ScVRu2 (Fm-3m); ML-r²SCAN; B0 211 GPa